Output of a DFT surrogate for materials that may not exist:

KSbO3/Sr0.5Ba0.5TiO3 interface, pseudomorphic on PbTiO3(001); an ML model of a dielectric-dependent hybrid with spin–orbit coupling (remark: this method failed a lab check); conduction band discontinuity ΔE_c (positive if higher in the second layer) 2.55 eV
La0.5Bi0.5Ga0.25Sc0.75O3/Pb0.5Sr0.5HfO3 interface, pseudomorphic on LaIn0.25Y0.75O3(001); an ML model of a dielectric-dependent hybrid with spin–orbit coupling (remark: this method failed a lab check); conduction band discontinuity ΔE_c (positive if higher in the second layer) 0.67 eV
SrSn0.5Hf0.5O3/KTaO3 interface, pseudomorphic on BaSnO3(001); an ML model of a dielectric-dependent hybrid with spin–orbit coupling (remark: this method failed a lab check); conduction band discontinuity ΔE_c (positive if higher in the second layer) -2.49 eV
Ca0.5Sr0.5TiO3/Ba0.5Ca0.5Sn0.75Ge0.25O3 interface, pseudomorphic on SrTiO3(001); an ML model of a dielectric-dependent hybrid with spin–orbit coupling (remark: this method failed a lab check); conduction band discontinuity ΔE_c (positive if higher in the second layer) -0.40 eV
β-Ga2O3/β-Ga0.5Al1.5O3 interface, pseudomorphic on β-Ga2O3(−201); an ML model of a dielectric-dependent hybrid with spin–orbit coupling (remark: this method failed a lab check); conduction band discontinuity ΔE_c (positive if higher in the second layer) 1.21 eV
β-Al0.5In0.25Ga1.25O3/β-Ga0.75Al1.25O3 interface, pseudomorphic on β-Al1.25Ga0.75O3(010); an ML model of a dielectric-dependent hybrid with spin–orbit coupling (remark: this method failed a lab check); conduction band discontinuity ΔE_c (positive if higher in the second layer) 1.22 eV
KNbO3/Pb0.5Ba0.5TiO3 interface, pseudomorphic on PbSnO3(001); an ML model of a dielectric-dependent hybrid with spin–orbit coupling (remark: this method failed a lab check); conduction band discontinuity ΔE_c (positive if higher in the second layer) 0.27 eV
β-Al0.25In0.5Ga1.25O3/β-Ga1.75Al0.25O3 interface, pseudomorphic on β-Al0.75Ga1.25O3(−201); an ML model of a dielectric-dependent hybrid with spin–orbit coupling (remark: this method failed a lab check); conduction band discontinuity ΔE_c (positive if higher in the second layer) 0.32 eV
PbHfO3/KTaO3 interface, pseudomorphic on PbHf0.25Ti0.75O3(001); an ML model of a dielectric-dependent hybrid with spin–orbit coupling (remark: this method failed a lab check); conduction band discontinuity ΔE_c (positive if higher in the second layer) -0.47 eV
Pb0.5Ba0.5HfO3/Pb0.5Ba0.5ZrO3 interface, pseudomorphic on BaZr0.75Sn0.25O3(001); an ML model of a dielectric-dependent hybrid with spin–orbit coupling (remark: this method failed a lab check); conduction band discontinuity ΔE_c (positive if higher in the second layer) 0.11 eV
NaSbO3/BaGe0.75Ti0.25O3 interface, pseudomorphic on KTaO3(001); an ML model of a dielectric-dependent hybrid with spin–orbit coupling (remark: this method failed a lab check); conduction band discontinuity ΔE_c (positive if higher in the second layer) 1.18 eV
CaTiO3/KTaO3 on PrScO3(001); an ML model of a dielectric-dependent hybrid with spin–orbit coupling (remark: this method failed a lab check); conduction band discontinuity ΔE_c (positive if higher in the second layer) -0.11 eV
β-AlGaO3/β-In0.25Ga1.75O3 on β-Al1.5In0.25Ga0.25O3(010); an ML model of a dielectric-dependent hybrid with spin–orbit coupling (remark: this method failed a lab check); conduction band discontinuity ΔE_c (positive if higher in the second layer) -1.41 eV
KNbO3/Sr0.5Ba0.5HfO3 interface, pseudomorphic on CaZrO3(001); an ML model of a dielectric-dependent hybrid with spin–orbit coupling (remark: this method failed a lab check); conduction band discontinuity ΔE_c (positive if higher in the second layer) 2.67 eV
PbSnO3/KNbO3 interface, pseudomorphic on KTa0.75Sb0.25O3(001); an ML model of a dielectric-dependent hybrid with spin–orbit coupling (remark: this method failed a lab check); conduction band discontinuity ΔE_c (positive if higher in the second layer) -0.66 eV
AgTaO3/SrTiO3 interface, pseudomorphic on CaTiO3(001); an ML model of a dielectric-dependent hybrid with spin–orbit coupling (remark: this method failed a lab check); conduction band discontinuity ΔE_c (positive if higher in the second layer) -0.08 eV